ML-DFT-r2SCAN gives LaTi on amorphous SiO2 (remark: a learned potential made the glass) a W_sep (unrelaxed) of 2.60 J/m². ML-DFT-r2SCAN predicts that the (114) facet of TiRh2Cu intermetallic in No. 139 has a WF of 4.51 eV. ML-DFT-r2SCAN gives ordered In0.5Ga0.5As0.5P0.5 in No. 25 an optical dielectric constant calculated with r2SCAN of 11.1. an ML model of a dielectric-dependent hybrid + spin-orbit coupling gives LaScO3/Y0.5Bi0.5Sc0.25Lu0.75O3 on LaGa0.5Sc0.5O3(001) (remark: this method failed a lab check) a valence band lineup (LaScO3 measured from Y0.5Bi0.5Sc0.25Lu0.75O3) of -1.10 eV. an ML model of the study of a defect (r2SCAN+rVV10, against HSE06's band edges, with one trapped carrier's self-interaction removed) predicts that lithium at the beryllium position in CdBeSiS4 in No. 82 (remark: further charges may be stable) has a ΔH_f of the defect at E_F = E_VBM + E_g/2 in its most favorable growth limit of 0.03 eV. ML-r2SCAN, quasi-harmonic to first order predicts that CaCuGe2 in Cmcm has an average linear CTE at 300 K (r2SCAN) of 16.7 ppm/K. an ML model of a dielectric-dependent hybrid + spin-orbit coupling gives AgSbO3/CaTiO3, pseudomorphic on BiGaO3(001) (remark: this method failed a lab check) a conduction band lineup (CaTiO3 measured from AgSbO3) of 2.28 eV. ML-DFT-r2SCAN gives BaCa3Ir2 in C2/m a ħω_p of 1.97 eV.